Task: estimate the ML-HSE06 result for the (001) surface of BiScO3 (Pnma) (from the bulk band edges).
Answer: ionization energy 5.69 eV

Q: What does ML-r2SCAN give for a (100) slab of rock-salt magnesium telluride (from the bulk band edges)?
A: The ionization energy is 5.00 eV.

Q: What does ML-HSE06 give for a (120) slab of Ba6Gd2Ge3S14Te (I4/m) (from the bulk band edges)?
A: The ionization energy is 5.12 eV.

Task: estimate the ML-HSE06 result for the (001) surface of Y8O15 (P-1) (from the bulk band edges).
Answer: ionization energy 6.59 eV

Q: What does ML-HSE06 give for a (101) slab of cupric oxide (CuO) (I4/mmm) (from the bulk band edges)?
A: The ionization energy is 6.25 eV.

Q: What does ML-r2SCAN give for a (10-10) slab of AuFeO2 (P6_3/mmc) (from the bulk band edges)?
A: The ionization energy is 5.35 eV.

Q: What does ML-HSE06 give for the (010) surface of MgS2O5 (Pbcn) (from the bulk band edges)?
A: The ionization energy is 7.98 eV.

Q: What does ML-r2SCAN+U+rVV10 give for a (110) slab of F16MgMn7 (Pnma) (from the bulk band edges)?
A: The ionization energy is 6.56 eV.

Q: What does ML-HSE06 give for a (001) slab of AgInS5Zn3 (P2_1) (from the bulk band edges)?
A: The ionization energy is 6.52 eV.

Task: estimate the ML-HSE06 result for the (10-12) surface of GaHfAsO6 (P-31c) (from the bulk band edges).
Answer: ionization energy 8.96 eV

Q: What does ML-r2SCAN+rVV10 give for a (10-1) slab of ordered Sb2Se1.5S1.5 (P2_1/m) (from the bulk band edges)?
A: The ionization energy is 5.55 eV.

Task: estimate the ML-r2SCAN result for a (001) slab of europium orthotantalate (EuTaO4) (C2) (from the bulk band edges).
Answer: ionization energy 7.10 eV

Q: What does ML-HSE06 give for a (0001) slab of F12In3KTl2 (R-3m) (from the bulk band edges)?
A: The ionization energy is 7.37 eV.

Task: estimate the ML-HSE06 result for a (211) slab of CaLi4N2 (I4_1/amd) (from the bulk band edges).
Answer: ionization energy 3.32 eV

Task: estimate the ML-r2SCAN result for a (101) slab of calcium hydride (CaH2) (P4_2/mnm) (from the bulk band edges).
Answer: ionization energy 5.13 eV

Q: What does ML-HSE06 give for a (112) slab of barium manganese fluoride (BaMnF4) (I4_1/a) (from the bulk band edges)?
A: The ionization energy is 6.91 eV.

Task: estimate the ML-HSE06 result for a (111) slab of N11Sc3Si6 (P4bm) (from the bulk band edges).
Answer: ionization energy 5.91 eV

Task: estimate the ML-HSE06 result for a (331) slab of elpasolite (dipotassium sodium hexafluoroaluminate) (from the bulk band edges).
Answer: ionization energy 9.15 eV

Task: estimate the ML-HSE06 result for a (11-1) slab of SScSeTe2Y (P-1) (from the bulk band edges).
Answer: ionization energy 5.55 eV

Task: estimate the ML-HSE06 result for a (010) slab of Al5As5O26Pt6 (Amm2) (from the bulk band edges).
Answer: ionization energy 6.57 eV

Task: estimate the ML-HSE06 result for a (11-1) slab of sodium trithiocarbonate (Na2CS3) (C2/c) (from the bulk band edges).
Answer: ionization energy 5.49 eV

Q: What does ML-HSE06 give for a (102) slab of Ag2CdSe4Si (I-42m) (from the bulk band edges)?
A: The ionization energy is 6.02 eV.

Task: estimate the ML-r2SCAN result for a (122) slab of GeO8Ti3 (Amm2) (from the bulk band edges).
Answer: ionization energy 7.62 eV

Q: What does ML-r2SCAN give for the (001) surface of Ba9La3Mg5Nb7O36 (Pmm2) (from the bulk band edges)?
A: The ionization energy is 4.76 eV.

Task: estimate the ML-HSE06 result for a (10-10) slab of HgMg7O12Zn4 (P3m1) (from the bulk band edges).
Answer: ionization energy 6.23 eV

Q: What does ML-HSE06 give for a (001) slab of yttrium pyrogermanate (Y2Ge2O7) (P2_1/m) (from the bulk band edges)?
A: The ionization energy is 7.60 eV.

Task: estimate the ML-r2SCAN+rVV10 result for the (011) surface of (NO)(AsF6) (P1) (from the bulk band edges).
Answer: ionization energy 10.08 eV

Q: What does ML-HSE06 give for a (130) slab of BaCuScSe3 (Cmcm) (from the bulk band edges)?
A: The ionization energy is 4.31 eV.

Q: What does ML-r2SCAN give for a (100) slab of BeMg3O4 (Pmmm) (from the bulk band edges)?
A: The ionization energy is 5.44 eV.

Q: What does ML-HSE06 give for a (0001) slab of AuO2Y (R-3m) (from the bulk band edges)?
A: The ionization energy is 5.35 eV.

Q: What does ML-r2SCAN+rVV10 give for a (010) slab of In2P2S6 (Pc) (from the bulk band edges)?
A: The ionization energy is 5.79 eV.

Task: estimate the ML-HSE06 result for the (011) surface of ZnCrO4 (Cmcm) (from the bulk band edges).
Answer: ionization energy 9.00 eV